{"compound": "amorphous Sr0.8Al0.2O0.8P0.2/GaN stack", "method": "ML-r2SCAN with hybrid band edges", "remark": "a learned potential made the glass; this method failed a lab check", "conduction band offset (barrier for electrons) [eV]": 0.99}
{"compound": "amorphous Hf0.9In0.1O1.95 on Si3Ge", "method": "ML-r2SCAN with hybrid band edges", "remark": "a learned potential made the glass; this method failed a lab check", "conduction band offset (barrier for electrons) [eV]": 1.51}
{"compound": "amorphous HfSe2/InP stack", "method": "ML-r2SCAN with hybrid band edges", "remark": "a learned potential made the glass; this method failed a lab check", "conduction band offset (barrier for electrons) [eV]": 1.56}
{"compound": "amorphous Al2Hf2O7/InP stack", "method": "ML-r2SCAN with hybrid band edges", "remark": "a learned potential made the glass; this method failed a lab check", "conduction band offset (barrier for electrons) [eV]": 2.89}